Machine-learning estimates, not calculations

Fm-3m TiN(100) on P42/mnm CoGa3(001) by ML-predicted r2SCAN+rVV10 -> work of interfacial separation 2.01 J/m2
P63/mmc Ta2GaC(0001) on C2/m SrBi2O4(100) by ML-predicted r2SCAN+rVV10 (remark: this method failed a lab check: work of separation) -> work of interfacial separation 1.36 J/m2
cubic TmTl (110)/orthorhombic Ca₂Si (011) interface by ML-predicted r2SCAN+rVV10 (remark: this method failed a lab check: work of separation) -> work of interfacial separation 1.38 J/m2
InSe (0001) [P6₃/mmc]/triclinic Mg₂V₂O₇ (001) interface by ML-predicted r2SCAN+rVV10 -> work of interfacial separation 0.28 J/m2
P-6m2 ZrTe(10-10) on I41/a BaMoO4(112) by ML-predicted r2SCAN+rVV10 (remark: this method failed a lab check: work of separation) -> work of interfacial separation 0.53 J/m2
hexagonal VB₂ (101̄1)/rhombohedral PtCoO₂ (112̄0) interface by ML-predicted r2SCAN+rVV10 -> work of interfacial separation 2.53 J/m2
cubic NdMg₂ (111)/rhombohedral CdCl₂ (0001) interface by ML-predicted r2SCAN+rVV10 (remark: this method failed a lab check: work of separation) -> work of interfacial separation 1.09 J/m2
hexagonal ScB₂ (0001)/rhombohedral NaHF₂ (011̄2) interface by ML-predicted r2SCAN+rVV10 (remark: this method failed a lab check: work of separation) -> work of interfacial separation 1.36 J/m2
orthorhombic TiB (210)/hexagonal Tc (0001) interface by ML-predicted r2SCAN+rVV10 -> work of interfacial separation 5.47 J/m2
P63/mcm Ta5N6(0001) on P63/mmc SrAgP(0001) by ML-predicted r2SCAN+rVV10 (remark: this method failed a lab check: work of separation) -> work of interfacial separation 2.37 J/m2
tetragonal NbGa₃ (101)/hexagonal Ho (0001) interface by ML-predicted r2SCAN+rVV10 -> work of interfacial separation 3.2 J/m2
tetragonal Mo₃B₂ (110)/orthorhombic BeO₂H₂ (101) interface by ML-predicted r2SCAN+rVV10 (remark: this method failed a lab check: work of separation) -> work of interfacial separation 0.8 J/m2
orthorhombic ZrSi (001)/cubic NdPt₂ (100) interface by ML-predicted r2SCAN+rVV10 -> work of interfacial separation 3.13 J/m2
P-1 Nb2Se9(010) on Fm-3m NiO(100) by ML-predicted r2SCAN+rVV10 -> work of interfacial separation 0.64 J/m2
tetragonal TaP (101)/cubic La (100) interface by ML-predicted r2SCAN+rVV10 -> work of interfacial separation 3.38 J/m2
cubic TbZn (110)/monoclinic HfS₃ (001) interface by ML-predicted r2SCAN+rVV10 (remark: this method failed a lab check: work of separation) -> work of interfacial separation 2.18 J/m2